{"formula": "orthorhombic Hf2Sc6Fe2Si14Ge3(0 0 1)", "sg": "Pmm2", "xc": "ML-r2SCAN meta-GGA", "DFT-r2SCAN adsorption energy of atomic hydrogen [eV]": -0.35}
{"formula": "tetragonal La9In4C(0 0 1)", "sg": "I4/m", "xc": "ML-RPBE", "*OOH adsorption energy ΔE from RPBE [eV]": 1.49}
{"formula": "orthorhombic CdRuS4(1 0 0)", "sg": "Cmmm", "xc": "ML-RPBE", "N adsorption energy (RPBE) [eV]": 1.53}
{"formula": "orthorhombic LuCoSi(0 1 1)", "sg": "Pnma", "xc": "ML-BEEF-vdW, on RPBE's structures", "E_ads(H) from BEEF-vdW [eV]": -0.85}
{"formula": "Mg2InGa3", "sg": "C2/c", "case": "(100) surface", "xc": "ML-RPBE", "H adsorption energy (RPBE) [eV]": 0.32}
{"formula": "rhombohedral Pt2GaH2(0001)", "sg": "R-3", "xc": "ML-r2SCAN meta-GGA", "*CH3 adsorption energy ΔE from r2SCAN [eV]": 0.56}
{"formula": "orthorhombic Sc8V3As7N3(0 2 1)", "sg": "Cccm", "xc": "ML-r2SCAN meta-GGA", "DFT-r2SCAN adsorption energy of atomic nitrogen [eV]": -1.05}
{"formula": "orthorhombic Ga2CuNi13(0 2 1)", "sg": "Pmm2", "xc": "ML-RPBE", "C adsorption energy (RPBE) [eV]": 1.92}
{"formula": "orthorhombic Pr6In5IrPd8(0 5 1)", "sg": "Imm2", "xc": "an ML model of the study of adsorption in HSE06+D4 (starting from r2SCAN's structures)", "HSE06-D4 adsorption energy of CO [eV]": -2.30}
{"formula": "FeCu7", "sg": "Fm-3m", "case": "(111) surface", "xc": "an ML model of the study of adsorption in HSE06+D4 (starting from r2SCAN's structures)", "HSE06-D4 adsorption energy of CO [eV]": -1.46}
{"formula": "cubic RhBiSb(1 0 0)", "sg": "P213", "xc": "ML-RPBE", "O adsorption energy (RPBE) [eV]": 1.35}
{"formula": "Zr2Zn3Hg", "sg": "R-3m", "case": "(0001) surface", "xc": "ML-r2SCAN meta-GGA", "DFT-r2SCAN adsorption energy of atomic fluorine [eV]": -1.88}
{"formula": "SnBi7Au11", "sg": "P63/mmc", "case": "(10-13) surface", "xc": "an ML model of the study of adsorption in HSE06+D4 (starting from r2SCAN's structures)", "energy change on oxygen adsorption using the HSE06 hybrid functional with Grimme's D4 dispersion [eV]": 1.22}
{"formula": "tetragonal Y2Pd5Sn2(0 0 1)", "sg": "P4/mmm", "xc": "ML-RPBE", "C adsorption energy (RPBE) [eV]": 3.15}
{"formula": "orthorhombic SrLa2O4(1 0 0)", "sg": "Pnma", "xc": "ML-r2SCAN meta-GGA", "*H2O adsorption energy ΔE from r2SCAN [eV]": -0.92}
{"formula": "tetragonal NdRuSi3(0 0 1)", "sg": "I4mm", "xc": "an ML model of the study of adsorption in HSE06 (starting from r2SCAN's structures)", "HSE06 adsorption energy of H [eV]": -0.59}
{"formula": "cubic CuAlSi(1 0 0)", "sg": "F-43m", "xc": "an ML model of the study of adsorption in HSE06+D4 (starting from r2SCAN's structures)", "HSE06-D4 adsorption energy of OH [eV]": -1.40}
{"formula": "orthorhombic Ga14Bi10O39(1 0 2)", "sg": "Pnma", "xc": "ML-RPBE", "O adsorption energy (RPBE) [eV]": 2.34}
{"formula": "Pr4As3S", "sg": "R-3m", "case": "(01-12) surface", "xc": "ML-RPBE", "H adsorption energy (RPBE) [eV]": 0.29}
{"formula": "Ba3Zn2Ga4", "sg": "P-6m2", "case": "(20-21) surface", "xc": "ML-r2SCAN meta-GGA", "*OH adsorption energy ΔE from r2SCAN [eV]": -1.84}
{"formula": "orthorhombic GdTi4Al3Fe2Pd2(1 1 1)", "sg": "Amm2", "xc": "ML-RPBE", "Cl adsorption energy (RPBE) [eV]": -2.29}
{"formula": "orthorhombic La3VSb2O12(0 0 1)", "sg": "Pbam", "xc": "an ML model of the study of adsorption in HSE06 (starting from r2SCAN's structures)", "HSE06 adsorption energy of H [eV]": -1.08}
{"formula": "tetragonal Sr5In3(1 1 2)", "sg": "P4/ncc", "xc": "ML-RPBE", "*COOH adsorption energy ΔE from RPBE [eV]": -1.84}
{"formula": "InAuGa2", "sg": "P-3m1", "case": "(110) surface", "xc": "ML-RPBE", "*OH adsorption energy ΔE from RPBE [eV]": -0.12}
{"formula": "orthorhombic Ba3Au4Ga4(0 0 1)", "sg": "Immm", "xc": "ML-RPBE", "H adsorption energy (RPBE) [eV]": -0.09}
{"formula": "KAl9Ge2Bi4O24", "sg": "C2", "case": "(111) surface", "xc": "ML-r2SCAN meta-GGA", "*OOH adsorption energy ΔE from r2SCAN [eV]": 3.51}
{"formula": "orthorhombic SrPtAl(1 0 0)", "sg": "Pbcm", "xc": "ML-RPBE", "H adsorption energy (RPBE) [eV]": -0.30}
{"formula": "trigonal BaRu2P2(10-13)", "sg": "P-3", "xc": "ML-RPBE", "*OH adsorption energy ΔE from RPBE [eV]": -1.00}
{"formula": "hexagonal RuSn(0001)", "sg": "P63/mmc", "xc": "ML-RPBE", "*OH adsorption energy ΔE from RPBE [eV]": 0.02}
{"formula": "rhombohedral Ca3PdPt8(01-12)", "sg": "R-3m", "xc": "ML-r2SCAN meta-GGA", "DFT-r2SCAN adsorption energy of atomic hydrogen [eV]": -0.88}
{"formula": "cubic ZrZnNi4(1 1 0)", "sg": "F-43m", "xc": "an ML model of the study of adsorption in HSE06 (starting from r2SCAN+rVV10's structures)", "HSE06 adsorption energy of O [eV]": -1.36}
{"formula": "monoclinic Lu6Sc5SiO17N(1 1 0)", "sg": "Cm", "xc": "an ML model of the study of adsorption in HSE06 (starting from r2SCAN's structures)", "adsorption energy E_ads of H2O calculated with the HSE06 hybrid functional [eV]": -1.09}